| Crystal | Symmetry | Functional | Cohesion energy [eV per atom] |
|---|---|---|---|
| Sc2Ag2MoW3O16 | P1 | ML-r2SCAN | 6.08 |
| Rh2Be3Br12 | P622 | ML-r2SCAN | 3.09 |
| Cs4SiWS7 | Fd-3m | ML-r2SCAN+rVV10 | 4.04 |
| antiperovskite AlSc3N | - | ML-r2SCAN | 5.31 |
| Ba7Ca16BeF48 | P31m | ML-r2SCAN | 5.46 |
| W7NbMo | Pnnm | ML-r2SCAN | 7.59 |
| Mn7V8CsK16H48 | R3m | ML-r2SCAN+rVV10 | 2.69 |
| ZrMg2GeN4 | Pmn2_1 | ML-r2SCAN | 5.07 |
| IrZn3Pt4Y2 | P-4m2 | ML-r2SCAN | 5.07 |
| ordered Zn0.5Mg0.5S | Pna2_1 | ML-r2SCAN+rVV10 | 3.71 |
| Al4InZnAs5Se | Pmc2_1 | ML-r2SCAN | 3.53 |
| MnRuNiGe | P2_1/m | ML-r2SCAN | 4.76 |
| BaNaI3 | P4_2/mmc | ML-r2SCAN | 3.16 |
| K3Ca2PtO6 | C2/m | ML-r2SCAN | 4.35 |
| Zr3Zn3Fe21Co3As2Rh | Fm-3m | ML-r2SCAN | 4.51 |
| GaIn3Zn4As4Se4 | P1 | ML-r2SCAN+rVV10 | 3.11 |